{"compound": "amorphous tantalum silicon aluminum oxide (Ta0.64Si0.29Al0.07O2.285)", "method": "ML-r2SCAN+rVV10", "remark": "a learned potential made the glass", "elastic modulus [GPa]": 80}
{"compound": "Ta/GaAs(110) interface", "method": "ML-r2SCAN", "energy per unit interface area [J/m^2]": 0.4}
{"compound": "Ni", "system": "isolated Ba impurity", "method": "ML-r2SCAN", "heat of solution ΔH_sol from the pure element [eV]": 5.0}
{"compound": "amorphous Te-Ag-S (26 at.% Ag and 13 at.% S, balance Te)", "method": "ML-r2SCAN+rVV10", "remark": "a learned potential made the glass", "mass per unit volume [g/cm3]": 6.4}
{"compound": "CsNa3Hg4P4", "space_group": "C222", "system": "temperature: 300", "method": "ML-r2SCAN+rVV10", "r2SCAN-BTE orientationally averaged lattice thermal conductivity at 300 K in the isotopically pure limit [W/(m·K)]": 0.6}
{"compound": "Hf2Ta2O9", "space_group": "C2/c", "method": "ML-r2SCAN", "effective mass of electrons [m0]": 1.8}
{"compound": "Hg3TeSe2", "space_group": "C2, No. 5", "system": "In atom occupying a Hg lattice site, under the most favorable growth conditions for the defect", "method": "ML-r2SCAN+rVV10 with HSE06 band edges", "remark": "further charges may be stable", "E_form (E_F at midgap) [eV]": 0.0}
{"compound": "LuBiO4", "space_group": "P21/c", "system": "neutral O vacancy, O-rich", "method": "ML-r2SCAN", "formation enthalpy [eV]": 1.3}